Estimated by a model fitted to DFT

When hexagonal Nb₃S₄(11-20) on top of tetragonal BaAl₂Te₄(100) is calculated with estimated r2SCAN+rVV10 (remark: this method failed a lab check: work of separation), the work of separation is 0.57 J/m².

When NiAl(110) on VC(110) (rock salt structure) is calculated with estimated r2SCAN+rVV10 (remark: this method has passed no lab check, and failed one on pairs that react), the work of separation is 3.82 J/m².

We ran estimated r2SCAN+rVV10 on monoclinic Cu₂SiSe₃(010) on top of rhombohedral AlF₃(10-14) and found that its work of separation is 0.64 J/m².

When cubic LaSb(100) on top of tetragonal Na₄OI₂(001) is calculated with estimated r2SCAN+rVV10 (remark: this method failed a lab check: work of separation), the work of separation is 0.54 J/m².

We ran estimated r2SCAN+rVV10 on cubic BaF₂(110) on top of orthorhombic Na₂PtO₂(001) and found that its work of separation is 1.18 J/m².

We ran estimated r2SCAN+rVV10 on C2/m Nb6C5(11-1) on Fd-3m Si(100) (remark: this method failed a lab check: work of separation) and found that its work of separation is 2.8 J/m².

When O-terminated delafossite-structured PtCoO₂(0001) with a Zn(0001) overlayer is calculated with estimated r2SCAN+rVV10 (remark: this method has passed no lab check, and failed one on pairs that react), the work of separation is 2.69 J/m².

When tetragonal Mo₅Si₃(110) on top of rhombohedral PdCoO₂(0001) is calculated with estimated r2SCAN+rVV10, the work of separation is 5.43 J/m².